Estimates for ideal, clean interfaces

At the ML-estimated r²SCAN+rVV10 level, ScPt(111) (Pm-3m) on top of In(001) (I4/mmm) shows a work of separation (WoS) of 2.39 J/m².
According to ML-estimated r²SCAN+rVV10, ScRh3(111) (Pm-3m) on top of Co2FeGa(100) (Fm-3m) has a work of separation (WoS) of 4.31 J/m².